Machine-learning estimates, not calculations

Crystal & Space group & Case & Method & Result \\
\hline
monoclinic HfO2 & P21/c & complex of the Ba_Hf substitutional defect and an extra Ni atom between lattice sites at nearest-neighbour separation & surrogate HSE06 & fixed-charge binding energy (q = +2) 0.75 eV \\
zinc-blende CdTe & - & N occupying one Te site immediately neighbouring a single F interstitial & estimated HSE06 & binding energy (positive if they attract) (N_Te(-1) + F_i(+1) → N_Te–F_i(0)) 0.91 eV \\